Estimates from a network trained on simulations:

formula  theory  remark  density [g/cm³]
amorphous Si49Hf26B25 oxide  ML-r2SCAN+rVV10  a learned potential made the glass  3.85
amorphous In0.5Sn0.44La0.06 alloy  ML-r2SCAN+rVV10  a learned potential made the glass  6.48
a-Ge0.84Al0.08Nb0.08O2  ML-r2SCAN+rVV10  a learned potential made the glass  3.62
amorphous Y37Ni28Hf22Pb13 oxide  ML-r2SCAN+rVV10  a learned potential made the glass  7.02
a-Hf0.6Zr0.25Bi0.15O1.925  ML-r2SCAN+rVV10  a learned potential made the glass  8.41
melt-quenched amorphous (SiO2)0.901(Y2O3)0.088(La2O3)0.011  ML-r2SCAN+rVV10  a learned potential made the glass  2.82
a-Mg0.19Sb0.22Te0.59  ML-r2SCAN+rVV10  a learned potential made the glass  5.29
a-Si0.58Zr0.26B0.16O1.92  ML-r2SCAN+rVV10  a learned potential made the glass  2.93